# Output of a DFT surrogate

ML-PBEsol gives K₂Br (space group P3̄m1) an electron-phonon resistivity at 300 K of 11.7 μΩ·cm.